Estimated by a model fitted to DFT

1. monoclinic HfO2, In_Hf-N_i pair: surrogate HSE06 (remark: shallow levels aren't counted) thermodynamic -2/-4 level above the valence band 3.92 eV